# A fitted model's guesses for known or invented materials

Calculations on Zr on Ru's site in Y2GeRuO8 (Cmmm) with ML-hybrid DFT (HSE06) (remark: further charges may be stable) yield a transition level above valence band (+1/0) of 0.41 eV.
With ML-GW (G₀W₀@r2SCAN), we obtain for LiAl2PS2 (Cmc21) an estimated band gap of 4.47 eV.
With ML-r2SCAN+rVV10, we obtain for Ag (001) on a Sn-ended Zr2SnC (0001) substrate (remark: this method failed a lab check) a work of separation of 2.07 J/m².
Calculations on TiSbO2 (P-3m1, trigonal) with ML-hybrid DFT (HSE06) yield an estimated band gap of 0.00 eV.